Machine-learning estimates, not calculations

Calculations on I4/mcm BaTe2(112) on Fd-3m ZnAl2S4(110) with ML-predicted r2SCAN+rVV10 yield a work of separation of 0.6 J/m².

Calculations on TiGe2 (111) on CuAl (001) with ML-predicted r2SCAN+rVV10 yield a work of separation of 2.4 J/m².

With ML-predicted r2SCAN+rVV10, we obtain for TaSb2 (10-1) on YRh2 (100) a work of separation of 2.5 J/m².

Calculations on MgAu (100) on Ga (100) with ML-predicted r2SCAN+rVV10 yield a work of separation of 1.8 J/m².

Calculations on P63/mmc TiSe(10-10) on Fm-3m TiC(100) with ML-predicted r2SCAN+rVV10 yield a work of separation of 0.9 J/m².

Calculations on Au (111) on NaI (100) with ML-predicted r2SCAN+rVV10 (remark: this method failed a lab check: work of separation) yield a work of separation of 0.5 J/m².

Calculations on Y3Ge5 (001) on Cu2HgSiTe4 (001) with ML-predicted r2SCAN+rVV10 (remark: this method failed a lab check: work of separation) yield a work of separation of 0.9 J/m².

Calculations on Ir (001) bonded to N-ended TaN (11−21) (ε-TaN structure) with ML-predicted r2SCAN+rVV10 (remark: this method has passed no lab check, and failed one on pairs that react) yield a work of separation of 4.1 J/m².

With ML-predicted r2SCAN+rVV10, we obtain for P63/mmc Mg(10-10) on Fm-3m ZrB12(100) a work of separation of 2.7 J/m².

Calculations on WB2 (10-12) on CaAg (001) with ML-predicted r2SCAN+rVV10 yield a work of separation of 2.4 J/m².

Calculations on Co2MnAl (100) on Cu3VSe4 (100) with ML-predicted r2SCAN+rVV10 (remark: this method failed a lab check: work of separation) yield a work of separation of 1.9 J/m².

Calculations on Ba3TiS5 (001) on LiBr (100) with ML-predicted r2SCAN+rVV10 yield a work of separation of 0.4 J/m².

With ML-predicted r2SCAN+rVV10, we obtain for TiGa3 (112) on Ta2N (10-10) a work of separation of 3.7 J/m².

With ML-predicted r2SCAN+rVV10, we obtain for P63/mmc Ru(0001) on R-3 La4Ti3O12(01-12) (remark: this method failed a lab check: work of separation) a work of separation of 1.3 J/m².

With ML-predicted r2SCAN+rVV10, we obtain for YPd3 (100) on SrSnO3 (010) (remark: this method failed a lab check: work of separation) a work of separation of 3.6 J/m².

With ML-predicted r2SCAN+rVV10, we obtain for YB4 (001) on Pt (100) a work of separation of 4.7 J/m².

With ML-predicted r2SCAN+rVV10, we obtain for Cr3C2 (101) on In (101) a work of separation of 2.2 J/m².

Calculations on Fddd TiGe2(010) on Im-3m Li(111) with ML-predicted r2SCAN+rVV10 yield a work of separation of 1.9 J/m².

With ML-predicted r2SCAN+rVV10, we obtain for I4/mmm Pa(101) on Fddd RuAl2(101) (remark: this method failed a lab check: work of separation) a work of separation of 3.6 J/m².

Calculations on Mn3Ga (001) on CoSi (100) with ML-predicted r2SCAN+rVV10 yield a work of separation of 3.5 J/m².

Calculations on Pnma LaYO3(110) on F-43m SiC(111)A with ML-predicted r2SCAN+rVV10 yield a work of separation of 3 J/m².

With ML-predicted r2SCAN+rVV10, we obtain for Ba2ZnAs2 (110) on Nd2O3 (0001) a work of separation of 0.5 J/m².

Calculations on InSb (110) on InS (100) with ML-predicted r2SCAN+rVV10 yield a work of separation of 0.3 J/m².

Calculations on Pt (110) on Mo2N (100) with ML-predicted r2SCAN+rVV10 yield a work of separation of 4.1 J/m².

With ML-predicted r2SCAN+rVV10, we obtain for TaN (10-10) [P-6m2] on Mo2N (100) a work of separation of 3.8 J/m².

With ML-predicted r2SCAN+rVV10, we obtain for AlB2 (0001) on CaF2 (111) (remark: this method failed a lab check: work of separation) a work of separation of 0.4 J/m².

Calculations on V(110) on B-ended AlB2(0001) (aluminium diboride structure) with ML-predicted r2SCAN+rVV10 (remark: this method has passed no lab check, and failed one on pairs that react) yield a work of separation of 5.6 J/m².

With ML-predicted r2SCAN+rVV10, we obtain for In (101) bonded to Ta-ended Ta2AlC (0001) (211 MAX type) (remark: this method has passed no lab check, and failed one on pairs that react) a work of separation of 3.1 J/m².

Calculations on NiSb2 (010) on ZnTe (110) with ML-predicted r2SCAN+rVV10 (remark: this method failed a lab check: work of separation) yield a work of separation of 0.4 J/m².

With ML-predicted r2SCAN+rVV10, we obtain for Ta2C (0001) on MgB2 (10-10) a work of separation of 5.7 J/m².

Calculations on MgAu (100) on HoTe (100) with ML-predicted r2SCAN+rVV10 yield a work of separation of 1.4 J/m².

With ML-predicted r2SCAN+rVV10, we obtain for Na (111) on Nd2O3 (0001) (remark: this method failed a lab check: work of separation) a work of separation of 0.5 J/m².